neodymium zinc antimonide (NdZn₂Sb₂) (#139) by ML-DFT (r2SCAN) → ⟨ε_2^inter⟩ (800–2500 nm) 22.7
BaNiZn3 (Cmcm) by ML-DFT (r2SCAN) → ⟨ε_2^inter⟩ (800–2500 nm) 38.3
Ni₃AgSr₄ intermetallic (#166) by ML-DFT (r2SCAN) → ⟨ε_2^inter⟩ (800–2500 nm) 23.8
MnPt₂ intermetallic (#191) by ML-DFT (r2SCAN) → ⟨ε_2^inter⟩ (800–2500 nm) 35.7
PtSiSn (#216) by ML-DFT (r2SCAN) → ⟨ε_2^inter⟩ (800–2500 nm) 22.4
RaInBi₂ intermetallic (#123) by ML-r2SCAN+rVV10 → ⟨ε_2^inter⟩ (800–2500 nm) 39.2
Y₄In₂AsPd₃C₃ (#6) by ML-DFT (r2SCAN) → ⟨ε_2^inter⟩ (800–2500 nm) 21.6
LaScZn₂ intermetallic (#216) by ML-DFT (r2SCAN) → ⟨ε_2^inter⟩ (800–2500 nm) 31.7
ordered Al₀.₈Ga₀.₂Au (#123) by ML-DFT (r2SCAN) → ⟨ε_2^inter⟩ (800–2500 nm) 51.0
barium gold arsenide (Ba₂AuAs) (#38) by ML-r2SCAN+rVV10 → ⟨ε_2^inter⟩ (800–2500 nm) 7.6
Mg2Ge8Bi (C2/m) by ML-DFT (r2SCAN) → ⟨ε_2^inter⟩ (800–2500 nm) 15.3
CrPb2 (P-3m1) by ML-DFT (r2SCAN) → ⟨ε_2^inter⟩ (800–2500 nm) 44.5
BaPd₂In₂ intermetallic (#62) by ML-DFT (r2SCAN) → ⟨ε_2^inter⟩ (800–2500 nm) 40.0
iridium antimonide (Ir₃Sb₂) (#15) by ML-DFT (r2SCAN) → ⟨ε_2^inter⟩ (800–2500 nm) 31.8
PdGeGa (#216) by ML-DFT (r2SCAN) → ⟨ε_2^inter⟩ (800–2500 nm) 22.0
PaNiAg₃Pd intermetallic (#139) by ML-DFT (r2SCAN) → ⟨ε_2^inter⟩ (800–2500 nm) 35.9